Note: every value here is a machine-learned estimate of the named method's result; none was calculated or measured. Some random noise has been added.

At the ML-r2SCAN level, the energy of segregation (dopant at the optimal interface site minus dopant in the semiconductor) for interstitial Fe at the interface that Ge(100) forms with Zn (remark: an idealized interface) is about -1.9 eV.
When HfRh₃ on Si(110) with an extra Mn atom between lattice sites at the interface (remark: an idealized interface) is treated with ML-r2SCAN, the solute segregation energy (energy with the dopant at its preferred interface site less that with it in the semiconductor) is -3.54 eV.
This section concerns the In/Si(111) interface with an extra Al atom between lattice sites (remark: an idealized interface), whose segregation energy per dopant atom in ML-r2SCAN is about -2.20 eV.
What does ML-r2SCAN give for the interface segregation energy (lowest-energy interface site minus semiconductor bulk site) of the ErSi (CrB type)/Si(110) heterointerface hosting interstitial Mn (remark: an idealized interface)? about -1.79 eV.
Evaluating the dopant segregation energy for the Al-on-Si substitution where ZrW₂ meets Si(100) (remark: an idealized interface) with ML-r2SCAN gives about -1.35 eV.
With ML-r2SCAN, the bulk-to-interface segregation energy for Se on a host lattice site at the interface of Hf₂Ga on SiGe(100) (remark: an idealized interface) is about -3.2 eV.
We consider C occupying one Si site at the interface that Si(100) forms with a-TiO₂ (remark: an idealized interface; a learned potential made the glass), for which the ML-r2SCAN segregation energy per atom (most stable interface position minus a position inside the semiconductor) is -0.9 eV.
For Ta₂C on Si(100) with one Zn atom in place of a host Si atom at the interface (remark: an idealized interface), the ML-r2SCAN minimum segregation energy (interface minus semiconductor interior, at the most favourable site) is about -1.9 eV.
The entry for one Hf atom in an interstitial position at the boundary between Ge(100) and a film of a-Ho₀.₇Si₀.₃O₁.₄₁N₀.₁₆ (remark: an idealized interface; a learned potential made the glass) records the ML-r2SCAN segregation energy (best interface site versus semiconductor bulk, negative values favour pile-up) as -8.04 eV.
